{"compound": "tetragonal CaCdF6Rb2", "space_group": "P4/mbm", "method": "ML-DFT (r2SCAN)", "static dielectric constant": 9.4}
{"compound": "ZnInGaS2Se2", "space_group": "C2", "method": "ML-r²SCAN and r²SCAN+rVV10", "static dielectric constant": 9.3}
{"compound": "Ag2InSbS4", "space_group": "Pmn21", "method": "ML-DFT (r2SCAN)", "static dielectric constant": 14.5}
{"compound": "hexagonal NpPbS2Se2", "space_group": "P-6m2", "method": "ML-r²SCAN+U+rVV10 and HSE06", "static dielectric constant": 22.5}
{"compound": "trigonal O13Sc2Si2Ti2Zr", "space_group": "P312", "method": "ML-DFT (r2SCAN)", "static dielectric constant": 24.8}
{"compound": "tetragonal Al6O24Sr5V4", "space_group": "I4_122", "method": "ML-hybrid DFT (HSE06)", "static dielectric constant": 9.9}
{"compound": "triclinic Dy8F2K5O32Rb5Si8", "space_group": "P1", "method": "ML-DFT (r2SCAN)", "static dielectric constant": 9.9}
{"compound": "rhombohedral Ni2O8SrV2", "space_group": "R-3", "method": "ML-PBEsol+U", "static dielectric constant": 14.8}
{"compound": "orthorhombic CeCrS3", "space_group": "Pnma", "method": "ML-r²SCAN+U and PBEsol+U", "static dielectric constant": 21.6}
{"compound": "orthorhombic NaTeV", "space_group": "Pmn2_1", "method": "ML-DFT (r2SCAN)", "static dielectric constant": 14.4}
{"compound": "monoclinic Li2Ni6O17SnTc4", "space_group": "Pc", "method": "ML-r²SCANh", "static dielectric constant": 13.5}
{"compound": "rhombohedral Ce2O6RhSm", "space_group": "R-3", "method": "ML-r²SCAN+U and HSE06", "static dielectric constant": 26.5}
{"compound": "monoclinic Mn2O6Zr", "space_group": "C2/m", "method": "ML-r²SCAN+U and HSE06", "static dielectric constant": 22.3}
{"compound": "NaSr3RuO6", "space_group": "R-3c", "method": "ML-r²SCAN and HSE06", "static dielectric constant": 13.5}
{"compound": "rhombohedral CsMgN3O6", "space_group": "R3", "method": "ML-DFT (r2SCAN)", "static dielectric constant": 5.32}
{"compound": "BeBrF", "space_group": "P-4m2", "method": "ML-DFT (r2SCAN)", "static dielectric constant": 4.27}